ML-HSE06 predicts that Al2Ca3N4 in #19 has a predicted bandgap of 3.72 eV.
ML-HSE06 predicts that In3K3O8Rh in #166 has a predicted bandgap of 1.68 eV.
ML-HSE06 predicts that Cd2O3Sr in #164 has a predicted bandgap of 2.33 eV.
ML-HSE06 gives AgBaHfS4Si in #1 a predicted bandgap of 0.65 eV.